Estimates, from a fitted model

# ML-estimated thermal expansion coefficient α [10⁻⁶/K]; ML-estimated rigidity modulus [gigapascals]
AgAsH2O4 17.0, 13
Ru2Sb 9.6, 70
YTe13 18.8, 15
Ca0.9Mg0.1Cl2 (Pnnm) 22.0, 12
Sr0.99Ba0.01Al2Si2O8 6.1, 43
Ba0.1O3SiSr0.9 11.6, 47
Mg2TiCd6 21.4, 28
Ti2Al2PbO8 3.0, 38
Y0.52Ga0.48N 6.7, 64
Ti(WO4)2 -8.1, 33